Calculated results with some random noise added

[approximate HSE06] monoclinic ZrO2, single Mg atom replacing Zr immediately neighbouring Sc on the Zr sublattice (remark: the host may rearrange around Mg_Zr–Sc_Zr(0)): thermodynamic charge transition level (0/-1) from the valence band = 1.12 eV